Machine-learning estimates, not calculations

formula  symmetry  system  method  remark  transition level above valence band (-1/-2) [eV]
2H-WS2  P63/mmc  Li on W's site next to Sr on W's site  surrogate HSE  shallow levels aren't counted  1.07